Sc8TaVN10 (R32) by ML-r²SCAN -> imaginary part of the interband dielectric function at 2 eV 3.19
Al9 Ca2 La1 (R3̄m) by ML-r²SCAN -> imaginary part of the interband dielectric function at 2 eV 24.9
Ca4 Pt8 Sm1 V3 (P6₃/mmc) by ML-r²SCAN -> imaginary part of the interband dielectric function at 2 eV 18.5
Mo4 Th1 Ti1 (Cmmm) by ML-r²SCAN -> imaginary part of the interband dielectric function at 2 eV 31.2
C7 Mo4 Ti3 (P3m1) by ML-r²SCAN -> imaginary part of the interband dielectric function at 2 eV 23.3
Ag4 Cu6 Ga3 Sn1 (Cmc2₁) by ML-r²SCAN -> imaginary part of the interband dielectric function at 2 eV 15.9
Ag1 As4 Pt3 Sr2 (P2₁/m) by ML-r²SCAN -> imaginary part of the interband dielectric function at 2 eV 9.0
Y2Ir6SiB (P42/mnm) by ML-r²SCAN -> imaginary part of the interband dielectric function at 2 eV 23.1
Ba1 Ge8 Si8 Sr3 (P3̄m1) by ML-r²SCAN -> imaginary part of the interband dielectric function at 2 eV 9.0
Nb1 Pd2 Sn4 (Imm2) by ML-r²SCAN -> imaginary part of the interband dielectric function at 2 eV 24.9
Ca2Mg2ScAgPt3 (F-43m) by ML-r²SCAN -> imaginary part of the interband dielectric function at 2 eV 11.9
Ag3 La4 Pt1 (P4/mmm) by ML-r²SCAN -> imaginary part of the interband dielectric function at 2 eV 13.4
LaSnSb (Cmcm) by ML-r²SCAN+rVV10 -> imaginary part of the interband dielectric function at 2 eV 13.7
RhPtSi (F-43m) by ML-r²SCAN -> imaginary part of the interband dielectric function at 2 eV 18.5
Co1 Hf2 (I4/mmm) by ML-r²SCAN -> imaginary part of the interband dielectric function at 2 eV 20.4
Y3Au2Ga9 (Immm) by ML-r²SCAN -> imaginary part of the interband dielectric function at 2 eV 29.2